Values estimated by a neural network for possibly hypothetical materials (not simulated directly)

Task: estimate the ML-r²SCAN result for Be3Te2S [P1, triclinic].
Answer: average linear thermal expansion coefficient at room temperature 8.3 ppm/°C

Q: What does ML-r²SCAN give for Rh3Al [Fm-3m]?
A: The average linear thermal expansion coefficient at room temperature is 9.5 ppm/°C.

Task: estimate the ML-r²SCAN+rVV10 result for Ba3NaSiS3 [Pban, orthorhombic].
Answer: average linear thermal expansion coefficient at room temperature 15.7 ppm/°C

Task: estimate the ML-r²SCAN result for aluminum antimonide.
Answer: average linear thermal expansion coefficient at room temperature 4.7 ppm/°C

Q: What does ML-r²SCAN give for La5Sb3 [I4/mcm, tetragonal]?
A: The average linear thermal expansion coefficient at room temperature is 12.4 ppm/°C.

Q: What does ML-r²SCAN, quasi-harmonic to first order give for BeSr2N2 [I4/mmm, tetragonal]?
A: The r2SCAN-calculated average linear thermal expansivity at room temperature is 11.4 ppm/°C.

Q: What does ML-r²SCAN, quasi-harmonic to first order give for MgK4SeS2 [P-1, triclinic]?
A: The r2SCAN-calculated average linear thermal expansivity at room temperature is 26.1 ppm/°C.

Q: What does ML-r²SCAN, quasi-harmonic to first order give for Rh4PtRuPd2Mg13 [Immm, orthorhombic]?
A: The r2SCAN-calculated average linear thermal expansivity at room temperature is 12.2 ppm/°C.

Q: What does ML-r²SCAN, quasi-harmonic to first order give for Cu10Y2Ca3B5 [Pmmm, orthorhombic]?
A: The r2SCAN-calculated average linear thermal expansivity at room temperature is 12.8 ppm/°C.

Task: estimate the ML-r²SCAN, quasi-harmonic to first order result for Zr5Nb2S9 [Cmmm].
Answer: r2SCAN-calculated average linear thermal expansivity at room temperature 8.6 ppm/°C

Task: estimate the ML-r²SCAN, quasi-harmonic to first order result for Sc6Hf2N7 [P-3m1].
Answer: r2SCAN-calculated average linear thermal expansivity at room temperature 6.8 ppm/°C

Q: What does ML-r²SCAN, quasi-harmonic to first order give for PtSiO4 [P-31m, trigonal]?
A: The r2SCAN-calculated average linear thermal expansivity at room temperature is 4.7 ppm/°C.

Task: estimate the ML-r²SCAN, quasi-harmonic to first order result for Zr17Cr2Si14Ge8 [P-1].
Answer: r2SCAN-calculated average linear thermal expansivity at room temperature 9.0 ppm/°C

Q: What does ML-r²SCAN+rVV10 give for GaIn3Sb4 [P-43m]?
A: The average linear thermal expansion coefficient at room temperature is 5.9 ppm/°C.

Task: estimate the ML-r²SCAN result for RuSe2 [P42/mnm].
Answer: average linear thermal expansion coefficient at room temperature 7.2 ppm/°C

Task: estimate the ML-r²SCAN result for lithium lanthanum tetraphosphate [C2/c, monoclinic].
Answer: average linear thermal expansion coefficient at room temperature 8.5 ppm/°C